Estimates, from a fitted model

compound | ML-estimated lattice thermal conductivity [W/m·K]
Ibam Ba2BeSb2 1.24
ErNi0.2SbPd0.8 3.66
Mn0.79Fe0.21B 33.8
Pbam In4Ni4Bi 1.89
LuMg2Sb2 3.63
Cccm SrGa2Se4 1.70
BiTe3Ge 0.73
RuGe0.69Sb2Si0.31 2.58
CdSnSb2 2.74
Yb0.07Ca0.93Pd2Al3 3.64
Li0.0096Ag0.0004In2S3 1.81
AgGeBiS4 0.75
Si2As2Se5 1.56
ZrTeS 3.25
TiSiMn2 15.7
SrFe2Se3 1.78
F-43m LuNi0.99Ir0.01Sb 5.7
Sr0.931Ba0.049Fe4Sb12.08 1.75
Cu8RuS8 3.46
Ca3BiRu 1.98
ZrSeO 6.2
Pm-3m Cd3In 1.22
Ag0.91InZn0.09S2 0.66
Fe0.38Cr0.62Sb2 2.35
P63mc InAs0.15P0.85 27.5
TiNSb 8.3
SrTi3Bi4 2.26
BaTiS2.7O0.3 0.99
PtCoSn 2.75
RbNbTe3 0.94
PrZnAs3Ge 2.51
Ga3Ge 3.09